Values estimated by a neural network for real and hypothetical materials (not first-principles results)

Calculations on Al2TeSe2 (space group I41md) (at 300 K) with ML-r²SCAN+rVV10 yield a median relaxation time τ of the heat carriers of 56 ps. Calculations on Mo₂NbS₈Sn (space group C2/m, no. 12) with ML-DFT (r2SCAN) yield a logarithmic derivative of the magnetic moment with respect to volume of 1.2. With ML-DFT (r2SCAN), we obtain for O₁₅SrV₁₀ (space group Cmce, no. 64) an energy of the next conduction band above the lowest one of 0.0 eV. Calculations on a V_Ni⁰ center in Ni₅Sn₇ (space group I4mm, no. 107) (Ni-rich) with ML-DFT (r2SCAN) yield a formation energy before geometry optimization of 0.8 eV. With ML-DFT (r2SCAN), we obtain for Ca₄Cu₄N₃O (space group C2/c, no. 15) a stiffness coefficient c66 of 42 GPa. With ML-DFT (r2SCAN), we obtain for Al₆Hf₄In₃Tb₈Ti₃ (space group I-42d, no. 122) an imaginary dielectric function ε_2 (interband only) at 0.75 eV of 46. With ML-r²SCAN+rVV10, we obtain for RbSb₅V₃ (space group P6/mmm, no. 191) a transport spin polarisation of -10 %. Calculations on Tl2NiF4 (space group I4/mmm) with ML-DFT (r2SCAN) yield an in-plane electron effective mass m*_ab of 0.5 m₀.